Approximate values from a learned model for known or invented materials

We ran ML-r2SCAN+rVV10 on monolayer Bi2Se3 on ZrSiSe and found that its unrelaxed work of separation is 0.3 J/m².

When an isolated Cu solute atom in Se (space group P6₃/mmc, No. 194) is calculated with ML-r2SCAN+rVV10, the heat of solution from its element is 0.1 eV.

We ran ML-r2SCAN+rVV10 on a HfGeO₄(001)/PrBr₃(101̄0) stack (remark: this method failed a lab check) and found that its work of separation is 0.3 J/m².

When amorphous La54Hf29Ge17 oxide is calculated with ML-r2SCAN+rVV10 (remark: a learned potential made the glass), the Young's modulus is 93 GPa.

We ran ML-r2SCAN+rVV10 on a two-layer Ge₂S slab (remark: this method failed a lab check) and found that its work of separation is 0.33 J/m².

We ran ML-DFT-r2SCAN on amorphous SiO2/HfO2 with an oxide layer of 75% Al and 25% C (remark: a learned potential made the glass; this method failed a lab check; the HfO2 is largely crystalline) and found that its threshold shift is 0.08 V.

We ran an ML model of a dielectric-dependent hybrid + spin-orbit coupling on the interface of La₀.₅Y₀.₅Al₀.₇₅In₀.₂₅O₃ with LaGaₓSc₁₋ₓO₃ (x = 0.25), strained to KTa₀.₅Nb₀.₅O₃ (001) (remark: this method failed a lab check) and found that its electron barrier from the first layer into the second is 0.0 eV.

When Ta3B4 on AlGaAs2(001) is calculated with ML-DFT-r2SCAN, the interface energy is 1.8 J/m².

We ran ML-r2SCAN+rVV10 with HSE06 band edges on WO₃(001) deposited on zinc-blende BN(110) and found that its valence offset (film less substrate) is -1.4 eV.

We ran ML-r2SCAN+rVV10 on a (221)-oriented Sc₄SbTe₃ surface (space group Pm3̄m, No. 221) and found that its work function is 3.3 eV.

When a film of Pt₃Sn(111) on TiSi₂(111) (C54 structure) is calculated with ML-r2SCAN+rVV10 (remark: this method failed a lab check), the work of separation is 3.1 J/m².

When a Mg interstitial defect (Mgᵢ) in Sr₂Ga₆O₁₁ (space group Pnnm, No. 58) is calculated with an ML model of the study of a defect (r2SCAN, against HSE06's band edges) (remark: further charges may be stable), the defect's formation energy in mid-gap, under the growth that favours it is 0.2 eV.

We ran ML-r2SCAN+U on ZnMn₆O₁₃ (space group P1̄, No. 2) and found that its bulk modulus is 100 GPa.

We ran ML-DFT-r2SCAN on As₅PPd₅Au (space group C2/m, No. 12) and found that its shear modulus is 31 GPa.

We ran ML-DFT-r2SCAN on Ir₃F₆Al (space group P2₁/m, No. 11) and found that its plasma frequency is 2.1 eV.

We ran ML-HSE06 + spin-orbit coupling on the interface of InₓGa₁₋ₓAs (x = 0.5625) with AlP, strained to In₀.₁₈₇₅Al₀.₈₁₂₅Sb (001) (remark: this method failed a lab check) and found that its electron barrier from the first layer into the second is 0.4 eV.

When SrRuO₃(010) on top of NaF(100) is calculated with ML-r2SCAN+rVV10 with HSE06 band edges (remark: this method failed a lab check), the electron barrier is 3.4 eV.

We ran ML-r2SCAN+rVV10 on a (510)-oriented Ga₂SiS₅ surface (space group C222₁, No. 20) and found that its ionization energy is 6.4 eV.

We ran ML-DFT-r2SCAN on the Mg₂Cu/c-BN(001) metal-semiconductor junction and found that its interface energy is 3.6 J/m².

We ran ML-DFT-r2SCAN on a (010)-oriented Si₂P₂S₆ surface (space group P2₁/c, No. 14) (from the bulk band edges) and found that its ionization energy is 6.4 eV.

When crystalline MoVN2 on amorphous Al2O3 is calculated with ML-DFT-r2SCAN (remark: a learned potential made the glass), the unrelaxed work of separation is 1.4 J/m².

When a (0001)-oriented Li₄In₃Se₉ surface (space group R3̄m, No. 166) is calculated with ML-r2SCAN+rVV10, the surface energy is 0.2 J/m2.

When NbRhPt₄ (space group Cmmm, No. 65) is calculated with ML-DFT-r2SCAN, the plasma frequency is 4.6 eV.

We ran ML-DFT-r2SCAN on amorphous Sn48Zn27Mo15Si10 oxide (remark: a learned potential made the glass) and found that its static dielectric constant is 13.